## Rh2HfGa (space group Fm-3m)
ML-DFT-r2SCAN results
permittivity at 633 nm (ε1): 6.1

## film of orthorhombic V2MoO8(010) on cubic CdTe(110)
ML-r2SCAN+rVV10 results
shortest distance across: 2.22 Å

## K3NaLi2Cr3O12 (space group P2_1/c)
ML-DFT-r2SCAN results
refractive index: 1.656

## C11H17Br2AsB4OS (space group P-1)
ML-r2SCAN+rVV10 shifted to the HSE06 gap results
Abbe number: 21.9